## tetragonal TiZn2O4 in No. 95, H_i
ML-r2SCAN with HSE06 band edges results
remark: further charges may be stable
donor level (+1/0) above Ev: 3.59 eV